Learned estimates of DFT results for real and hypothetical materials.

ML-r2SCAN gives hexagonal NaRe4IrPb2O18 (space group #186) a shear modulus G of 18.4 GPa.
ML-r2SCAN gives orthorhombic La3Mn4 (space group #71) a shear modulus G of 19.5 GPa.
ML-r2SCAN gives tetragonal Hf2AgZn3Al4 (space group #115) a shear modulus G of 58 GPa.
ML-r²SCAN+U predicts that tetragonal CoGa2O4 (space group #91) has a shear modulus G of 85 GPa.
ML-r2SCAN gives Ca2Si3MnAl4 (space group P-4m2) a shear modulus G of 41.4 GPa.
ML-r2SCAN predicts that monoclinic Cs2N2Cl (space group #12) has a shear modulus G of 7.5 GPa.
ML-r²SCAN+rVV10 predicts that orthorhombic BiCuTe (space group #62) has a shear modulus G of 16.2 GPa.
ML-r²SCAN+rVV10 predicts that monoclinic C16H19NO2 (space group #4) has a shear modulus G of 5.1 GPa.
ML-r2SCAN gives tetragonal ZnGaIr8Ru8 (space group #139) a shear modulus G of 178 GPa.
ML-r²SCAN+rVV10 predicts that La4SiSb2S (space group P2/m) has a shear modulus G of 36.0 GPa.
ML-r²SCAN+rVV10 predicts that orthorhombic Sc6Mn2NiTe7Se3 (space group #25) has a shear modulus G of 30.8 GPa.
ML-r2SCAN gives orthorhombic IrGeTe (space group #61) a shear modulus G of 91 GPa.
ML-r2SCAN gives triclinic LiGeSe2 (space group #2) a shear modulus G of 12.4 GPa.
ML-r2SCAN predicts that tetragonal SrMg2InGe (space group #107) has a shear modulus G of 33.9 GPa.
ML-r2SCAN gives rhombohedral MnIr2Ga4 (space group #166) a shear modulus G of 51 GPa.
ML-r2SCAN gives monoclinic Li2Bi2O5 (space group #6) a shear modulus G of 35.4 GPa.
ML-r2SCAN gives Zr5C4O (space group R3m) a shear modulus G of 153 GPa.
ML-r2SCAN predicts that tetragonal CrCo4Ag8 (space group #139) has a shear modulus G of 39.7 GPa.
ML-r2SCAN predicts that Ba6P2S3 (space group C2/m) has a shear modulus G of 15.2 GPa.
ML-r2SCAN predicts that orthorhombic Hf6VRh5 (space group #59) has a shear modulus G of 58 GPa.
ML-r²SCAN+rVV10 predicts that tetragonal RbNaPa2S5 (space group #140) has a shear modulus G of 29.0 GPa.
ML-r2SCAN gives orthorhombic IrPtSnSiSb (space group #36) a shear modulus G of 61 GPa.
ML-r²SCAN+U+rVV10 predicts that SrMgMnSnBr8 (space group Amm2) has a shear modulus G of 10.3 GPa.
ML-r2SCAN gives hexagonal BeAlB (space group #187) a shear modulus G of 109 GPa.